Rough figures, taken from calculations and perturbed at random

α-quartz SiO2, nearest-neighbor pair of a Ga_Si substitution and substitutional gallium on the silicon sublattice | approximate HSE06 | binding energy at E_F = the conduction band's bottom -1.61 eV
bulk 2H-WS2, Cl_S-Re_W pair | approximate HSE06 (remark: the donor level of Re_W is probably too deep) | energy gain upon Cl_S(+1) + Re_W(0) → Cl_S–Re_W(+1) 0.29 eV
monoclinic ZrO2, Ge on Zr's site next to Sc on Zr's site | approximate HSE06 | E_B (neutral) 1.09 eV
β-Ga2O3 in C2/m, Hf substituting for Ga paired with substitutional N on the O site at nearest-neighbour distance | approximate HSE06 | binding energy (attraction positive) for Hf_Ga(+1) + N_O(+2) → Hf_Ga–N_O(+3) -1.36 eV
InGaZnO4 in P2/m, nearest-neighbor pair of a F_i interstitial and aluminum substituting for zinc, an ordered alloy | approximate HSE06 (remark: F_i can rearrange into a lower defect) | binding energy (positive if they attract) (between neutral defects) 2.97 eV
α-Al2O3, Hf on the Al sublattice as a nearest neighbour of Hf substituting for Al | approximate HSE06 (remark: some electrons of Hf_Al–Hf_Al(-3) may be the host's own; some electrons of Hf_Al(-2) may be the host's own) | binding energy of the complex formed via Hf_Al(-2) + Hf_Al(-1) → Hf_Al–Hf_Al(-3) 2.17 eV
HfZrO4 in Pc, nearest-neighbour configuration of N on the O sublattice and the Mg_Hf substitutional defect, an ordered alloy | approximate HSE06 | binding energy (positive if they attract) (Fermi level at mid-gap) -0.36 eV
polar orthorhombic HfO2, Ta on the Hf sublattice next to the Mg_Hf substitutional defect | approximate HSE06 (remark: some electrons of Mg_Hf–Ta_Hf(-7) may be the host's own; Mg_Hf–Ta_Hf(-7) may not be converged; some electrons of Ta_Hf(-5) may be the host's own; Ta_Hf(-5) may not be converged) | pair binding energy for a Fermi level at the conduction band's bottom -1.47 eV
Si-I, Sb occupying one Si site paired with the B_Si substitutional defect at nearest-neighbour distance | approximate HSE06 | binding energy in the neutral charge state 1.28 eV
c-In2O3, N on O's site next to Si on In's site | approximate HSE06 (remark: N_O–Si_In(+5) has rearranged away from the named sites; N_O–Si_In(+5) may not be converged; the host may rearrange around N_O–Si_In(+5); N_O(+5) may not be converged) | pair binding energy for a Fermi level at the host's own trapped hole's level 0.18 eV
wurtzite GaN in P63mc, Li_Ga-Zn_Ga complex | approximate HSE06 | binding energy associated with Li_Ga(-1) + Zn_Ga(-1) → Li_Ga–Zn_Ga(-2) -0.36 eV
4H-SiC, Ge substituting for Si adjacent to the Be-on-Si substitution | approximate HSE06 | energy gain upon Be_Si(-1) + Ge_Si(0) → Be_Si–Ge_Si(-1) -0.18 eV